Output of a DFT surrogate for possibly hypothetical materials (not simulated directly)

Crystal  Theory  Remark  Hole barrier from the first layer into the second [eV]
junction between La0.5Bi0.5Al0.75Sc0.25O3 and LaAlO3 grown on BiScO3(001)  an ML model of a dielectric-dependent hybrid + SOC  this method failed a lab check  0.15
junction between Pb0.5Ca0.5SnO3 and Bi0.5La0.5GaO3 grown on Ba0.5Sr0.5Hf0.75Ti0.25O3(001)  an ML model of a dielectric-dependent hybrid + SOC  this method failed a lab check  -0.02
junction between PbZrO3 and PbSnO3 grown on BaZr0.75Sn0.25O3(001)  an ML model of a dielectric-dependent hybrid + SOC  this method failed a lab check  0.27
junction between β-Al0.25In0.5Ga1.25O3 and β-Ga1.75Al0.25O3 grown on β-AlIn0.25Ga0.75O3(001)  an ML model of a dielectric-dependent hybrid + SOC  this method failed a lab check  0.20